Machine-learning estimates for known or invented materials (not simulated directly)

Task: estimate the ML-r2SCAN result for rhombohedral Zr₂Nb₃Pt in R3̄m.
Answer: plasma frequency 3.8 eV

Task: estimate the ML-r2SCAN result for hexagonal ZrIr₅ in P6̄2m.
Answer: plasma frequency 4.6 eV

Q: What does ML-r2SCAN give for tetragonal Zn₂In₆Ag₂₆Sn₃ in P4/mbm?
A: The plasma frequency is 5.4 eV.

Task: estimate the ML-r2SCAN result for Y5In2Sn in I4/mcm.
Answer: plasma frequency 1.8 eV

Task: estimate the ML-r2SCAN result for monoclinic Co₂FeTe₄ in Cm.
Answer: plasma frequency 2.1 eV

Q: What does ML-r2SCAN give for rhombohedral SrCrSb₂ in R3̄m?
A: The plasma frequency is 3.2 eV.

Task: estimate the ML-r2SCAN result for monoclinic Pt₄InB in C2/c.
Answer: plasma frequency 4.5 eV

Task: estimate the ML-r2SCAN result for tetragonal Zr₁₂Zn₃Al in P4/mmm.
Answer: plasma frequency 3.1 eV

Q: What does ML-r2SCAN give for rhombohedral Pt₃Y₄ in R3?
A: The plasma frequency is 1.7 eV.

Q: What does ML-r2SCAN give for hexagonal La₅RuPb₃ in P6₃/mcm?
A: The plasma frequency is 1.8 eV.

Q: What does ML-r2SCAN give for monoclinic TaNb₆Rh₂ in C2/m?
A: The plasma frequency is 4.2 eV.

Task: estimate the ML-r2SCAN result for trigonal SrMgCu₂Ga₂ in P3̄m1.
Answer: plasma frequency 5.4 eV

Task: estimate the ML-r2SCAN result for La2Cu5Pt12 in R-3m.
Answer: plasma frequency 3.0 eV

Q: What does ML-r2SCAN give for orthorhombic Ag₂AuBi in Cmcm?
A: The plasma frequency is 5.3 eV.

Q: What does ML-r2SCAN give for HfPt3Rh4 in R-3m?
A: The plasma frequency is 4.7 eV.

Q: What does ML-r2SCAN give for tetragonal V₅Ga₂Si in I4/mcm?
A: The plasma frequency is 2.0 eV.

Task: estimate the ML-r2SCAN result for Y11Ag2Se5S in P-1.
Answer: plasma frequency 2.0 eV

Q: What does ML-r2SCAN give for tetragonal V₂Mn₂Ni₂GeSi in P4̄m2?
A: The plasma frequency is 1.7 eV.

Task: estimate the ML-r2SCAN result for tetragonal Zr₂AuRu in P4/mmm.
Answer: plasma frequency 5.0 eV

Task: estimate the ML-r2SCAN result for monoclinic Zn₉In₂Ga₃Cu₁₂ in P2₁/c.
Answer: plasma frequency 6.0 eV

Task: estimate the ML-r2SCAN result for monoclinic Ti₂Ga₂Ru₃ in C2/m.
Answer: plasma frequency 2.9 eV

Q: What does ML-r2SCAN give for rhombohedral LiHf₄Se₈ in R3̄m?
A: The plasma frequency is 2.6 eV.

Q: What does ML-r2SCAN give for Pd4CuSe in C2/c?
A: The plasma frequency is 3.3 eV.

Task: estimate the ML-r²SCAN+rVV10 result for Ba3AgIn in Cmcm.
Answer: plasma frequency 2.3 eV